ML estimates for materials that may not exist (not first-principles results):

Crystal; Symmetry; Theory; Formation energy from the elements [eV per atom]
MgZnNiO3; P3m1; ML-HSE; -1.90